Machine-learning estimates, not calculations

| formula | functional | remark | ideal work of separation (W_sep) [J/m^2] |
|---|---|---|---|
| KAlF4(001)/TeO3(01-12) interface | ML-estimated r²SCAN+rVV10 | - | 0.3 |
| Si3Ge(110) [diamond structure (100)]/Ag2SO4(111) interface | ML-estimated r²SCAN+rVV10 | - | 1.4 |
| YCu5(10-10)/Sr2NBr(0001) interface | ML-estimated r²SCAN+rVV10 | this method failed a lab check: work of separation | 0.6 |
| CaAg(010)/TaN(11-20) [P-62m] interface | ML-estimated r²SCAN+rVV10 | - | 2.1 |